Estimates, from a fitted model

# ML-estimated formation enthalpy [eV atom⁻¹]; ML-estimated Debye temperature [K]; ML-estimated average volume per atom [Å³]
Zn<sub>1.99</sub>Ni<sub>0.01</sub>GeO<sub>4</sub>, -1.9, 369, 13.4
Cs<sub>3</sub>Li(WO<sub>4</sub>)<sub>2</sub>, -2.4, 185, 21
KNa<sub>2</sub>Y<sub>2</sub>ClF<sub>12</sub>, -3.3, 315, 14.5
LiAl(SiS3)2, -1.1, 348, 21
BCa, -0.32, 455, 21
Rh<sub>2</sub>FeGa, -0.51, 333, 13.4
B<sub>3</sub>HO<sub>5</sub>, -2.4, 622, 9.0
GaSn<sub>3</sub>, -0.06, 190, 25
EuOF [P2<sub>1</sub>/c], -3.8, 359, 13.8
Mg<sub>2</sub>HgO<sub>3</sub>, -2.2, 380, 11.6
LaO, -3.1, 357, 17.1
Sb<sub>2</sub>S<sub>5</sub>, -0.21, 207, 25
HfAl<sub>1.59</sub>Zn<sub>1.41</sub> [Pm-3m], -0.45, 398, 16.6
Er<sub>2</sub>PbI<sub>7</sub>Cl, -1.4, 109, 40
Si6O7F10, -3.3, 365, 14.2
Mn<sub>2</sub>C, -0.11, 530, 9.6
Cs2NaNdBr6, -2.2, 142, 37
Mg<sub>2</sub>CoF<sub>6</sub>, -3.3, 565, 11.2
CuSeO<sub>4</sub> [Pnma], -0.8, 345, 12.3
HfIn<sub>2</sub>PtO<sub>7</sub>, -2.1, 412, 11.7
DyRhO3, -2.5, 422, 11.4
Fe<sub>2</sub>Cd<sub>3</sub>Ge<sub>3</sub>O<sub>12</sub>, -1.7, 456, 11.7
Tb<sub>2</sub>Te<sub>5</sub>O<sub>13</sub>, -1.9, 288, 14.9
ZnWS<sub>4</sub>, -0.60, 208, 23